Properties predicted by machine learning for possibly hypothetical materials (not calculations)

In₃Na₂RbF₁₂ [R3̄m, No. 166]; ML-r²SCAN; hole effective mass m_p* 16.8 m_0
Pr₆H₁₂OsC₁₈Br₁₆ [P1̄, No. 2]; ML-r²SCAN+rVV10; hole effective mass m_p* 8.9 m_0
BeAs₂N₄ [R3̄, No. 148]; ML-r²SCAN; hole effective mass m_p* 1.38 m_0
ScAgSeS [Cm, No. 8]; ML-r²SCAN, averaged at 300 K, over all directions; avg. m_h* 0.54 m_0
Fe₆CaSr₂O₁₂ [R32, No. 155]; ML-r²SCAN+U; hole effective mass m_p* 2.45 m_0
ZnMoH₁₆C₂₀N₂₈ [R3, No. 146]; ML-r²SCAN+rVV10; hole effective mass m_p* 19.2 m_0
ZnNa₂SbH [P2₁/m, No. 11]; ML-r²SCAN+rVV10; hole effective mass m_p* 0.45 m_0
Bi₄VTi₄O₁₆ [P2₁/c, No. 14]; ML-r²SCAN+U; hole effective mass m_p* 11.8 m_0
IrBO₃ [R3̄c, No. 167]; ML-r²SCAN; hole effective mass m_p* 1.78 m_0
Tl₆SbTaS₈ [P4̄3m, No. 215]; ML-r²SCAN+rVV10; hole effective mass m_p* 0.90 m_0
ZnLiRbTe₂ [I4̄m2, No. 119]; ML-r²SCAN; hole effective mass m_p* 0.78 m_0
Al₄ZnAs₄Se [R3m, No. 160]; ML-r²SCAN+rVV10, averaged at 300 K; avg. m_h* 0.67 m_0
Ni₆V₉MgO₃₁ [P1̄, No. 2]; ML-r²SCAN+U; hole effective mass m_p* 7.8 m_0
Be₃GeTe₅ [P1, No. 1]; ML-r²SCAN+rVV10; hole effective mass m_p* 0.41 m_0
ordered Cs₀.₆K₀.₄CaInS₃ [Pca2₁, No. 29]; ML-r²SCAN; hole effective mass m_p* 2.73 m_0
LaCaBr₅ [I4₁md, No. 109]; ML-r²SCAN; hole effective mass m_p* 1.52 m_0